Estimated by a model fitted to DFT

A defect pair of the F interstitial and the N interstitial in bixbyite In<sub>2</sub>O<sub>3</sub> was studied in ML-estimated HSE06, where its binding energy (positive if they attract) (between neutral defects) equals 1.84 eV.

Within ML-estimated HSE06, a defect pair of B on a lattice site and Sb on a lattice site in diamond-cubic Ge (space group Fd-3m) is found to have a binding energy (positive if they attract) (B_Ge(-1) + Sb_Ge(+1) → B_Ge–Sb_Ge(0)) of 0.34 eV.

A defect pair of S on a lattice site and the Li interstitial in diamond (C) was studied in surrogate HSE06, where its binding energy (positive if they attract) (S_C(+2) + Li_i(+1) → S_C–Li_i(+3)) equals -2.17 eV.

Within ML-estimated HSE06, Mg on Ge's site next to Nb on Ge's site in alpha-quartz GeO2 (space group P3121) (remark: shallow levels aren't counted) is found to have a transition level above valence band (0/-1) of 2.32 eV.

A defect pair of substitutional Al on the Zr site and substitutional Fe on the Zr site in monoclinic ZrO<sub>2</sub> was studied in ML-predicted HSE06 (remark: shallow levels aren't counted), where its transition level below conduction band (0/-1) equals 4.05 eV.

A defect pair of substitutional Sn on the C site and the vanadium interstitial in 4H-SiC (space group P6<sub>3</sub>mc) was studied in ML-estimated HSE06, where its binding energy (positive if they attract) (Sn_C(0) + vanadium_i(+1) → Sn_C–vanadium_i(+1)) equals 0.73 eV.

Within ML-HSE06, a defect pair of substitutional N on the O site and the F interstitial in periclase (MgO) (remark: shallow levels aren't counted) is found to have a transition level above valence band (0/-1) of 2.4 eV.

A defect pair of the Be interstitial and the Fe interstitial in monoclinic Ga<sub>2</sub>O<sub>3</sub> was studied in ML-predicted HSE06, where its binding energy (positive if they attract) (Be_i(+2) + Fe_i(0) → Be_i–Fe_i(+2)) equals 0.3 eV.